Approximate values from a learned model for known or invented materials:

| Formula | Space group | Case | Theory | Remark | Result |
|---|---|---|---|---|---|
| BaTi9Pd2 | R3 | - | ML-r2SCAN meta-GGA | - | C11 149 GPa |
| CrWO4 | Pc | - | ML-r2SCAN+U shifted to the HSE06 gap | - | n(589 nm) 2.8 |
| K7SrIn2B15O30 | R32 | - | ML-r2SCAN meta-GGA | - | C44 17 GPa |
| BaYLiSe3 | Cmcm | Y on the Ba site (Y_Ba) | ML-r2SCAN+rVV10 with HSE06 band edges | further charges may be stable | E_c − ε(0/+1) 0.0 eV |